TaAs(001)/Ba2ZrS4(001) by ML-r2SCAN+rVV10 with HSE06 band edges (remark: this method failed a lab check) -> electron barrier height -0.9 eV
MoSi2(110)/BaTe2(112) by ML-r2SCAN+rVV10 with HSE06 band edges (remark: this method failed a lab check) -> electron barrier height 0.7 eV
TaAs(001)/CaS(100) by ML-r2SCAN+rVV10 with HSE06 band edges (remark: this method failed a lab check) -> electron barrier height 0.4 eV
PaAs(100)/MgS(100) by ML-r2SCAN+rVV10 with HSE06 band edges (remark: this method failed a lab check) -> electron barrier height 0.9 eV
P-3m1 Zr5Te6(11-20) on P31c Si3N4(10-10) by ML-r2SCAN+rVV10 with HSE06 band edges (remark: this method failed a lab check) -> electron barrier height 3.8 eV
Au(100)/BiAlO3(11-20) by ML-r2SCAN+rVV10 with HSE06 band edges (remark: this method failed a lab check) -> electron barrier height 1.2 eV
Mg(10-10)/AgCd2GaS4(100), lattice match 2 by ML-r2SCAN+rVV10 with HSE06 band edges (remark: this method failed a lab check) -> electron barrier height 0.2 eV
R3m NiS(02-21) on Ima2 Ba2In2O5(100) by ML-r2SCAN+rVV10 with HSE06 band edges (remark: this method failed a lab check) -> electron barrier height 1.1 eV
Tl(0001)/SrO(100) by ML-r2SCAN+rVV10 with HSE06 band edges (remark: this method failed a lab check) -> electron barrier height 2.1 eV
V3B4(001)/InP(110), lattice match 4 by ML-r2SCAN+rVV10 with HSE06 band edges (remark: this method failed a lab check) -> electron barrier height 0.5 eV
HfN(100)/ZnIn2Se4(001) by ML-r2SCAN+rVV10 with HSE06 band edges (remark: this method failed a lab check) -> electron barrier height 0.2 eV
P-62m TaN(10-11) on I41/amd TiO2(112) by ML-r2SCAN+rVV10 with HSE06 band edges (remark: this method failed a lab check) -> electron barrier height 0.2 eV